Surrogate-model predictions

| Compound | Symmetry | Case | Functional | Result |
|---|---|---|---|---|
| β-Ga2O3 | - | nearest-neighbor pair of a carbon interstitial and chlorine in place of one oxygen atom | surrogate HSE06 | charge-neutral pair binding energy -0.08 eV |
| bulk 2H-MoS2 | - | substitutional Cl on the S site and the W_Mo substitutional defect side by side | surrogate HSE06 | binding energy associated with Cl_S(0) + W_Mo(0) → Cl_S–W_Mo(0) 0.06 eV |
| alpha-Al2O3 | - | 1NN complex of the Cl_O substitutional defect with Mo at a site normally held by Al | ML-predicted HSE06 | pair binding energy (Cl_O(+1) + Mo_Al(0) → Cl_O–Mo_Al(+1)) 0.37 eV |
| wurtzite AlN | - | Li_Al substitution next to interstitial Mn | ML-estimated HSE06 | E_B (neutral) 5.91 eV |
| Hf0.5Zr0.5O2 in hafnia's polar orthorhombic form, with Hf and Zr in alternate (001) planes | - | strontium on the hafnium site beside a boron atom occupying a zirconium site | ML-predicted HSE06 | binding energy (positive if they attract) (between neutral defects) 1.83 eV |
| 3C-SiC | - | Al_Si substitution paired with Ti in place of one Si atom | ML-predicted HSE06 | binding energy associated with Al_Si(-1) + Ti_Si(0) → Al_Si–Ti_Si(-1) 0.02 eV |
| wurtzite ZnO | - | nearest-neighbour configuration of the O interstitial and an extra Cl atom between lattice sites | ML-HSE06 | fixed-charge binding energy (q = +1) 0.32 eV |
| bixbyite In2O3 | Ia-3 | interstitial Ni and a vacancy left by a missing O atom on neighbouring sites | estimated HSE06 | fixed-charge binding energy (q = +2) 0.6 eV |
| zinc-blende GaAs | - | Sn on Ga's site next to interstitial Co | surrogate HSE06 | binding energy (positive if they attract) (Sn_Ga(+1) + Co_i(+1) → Sn_Ga–Co_i(+2)) -0.41 eV |
| rhombohedral LaAlO3 | - | substitutional I on the O sublattice paired with a Co atom at an interstitial site | ML-predicted HSE06 | binding energy (attraction positive) for I_O(+1) + Co_i(+2) → I_O–Co_i(+3) -0.15 eV |
| hafnon, HfSiO4 | - | B occupying one Hf site directly beside C occupying one O site | surrogate HSE06 | binding energy for B_Hf(-1) + C_O(+4) → B_Hf–C_O(+3) 5.25 eV |
| monoclinic HfO2 | P21/c | complex of B in place of one Hf atom and a N_i interstitial | surrogate HSE06 | binding energy of the neutral pair 3.67 eV |
| silicon | - | nearest-neighbour configuration of a single Ni interstitial and an interstitial Si atom | ML-estimated HSE06 | binding energy (positive if they attract) (Ni_i(0) + Si_i(+2) → Ni_i–Si_i(+2)) 0.45 eV |
| β-Si3N4 | P63/m | Ge_Si-Te_N pair | ML-HSE06 | binding energy (positive if they attract) (Ge_Si(-2) + Te_N(0) → Ge_Si–Te_N(-2)) 1.66 eV |
| bulk hexagonal BN | - | Cl_i-Cu_i complex | estimated HSE06 | binding energy when E_F lies at the valence band's top -1.31 eV |
| monoclinic ZrO2 | - | Ga on O's site next to a vacancy of O | ML-predicted HSE06 | binding energy when E_F lies at the host's own trapped hole's level -1.03 eV |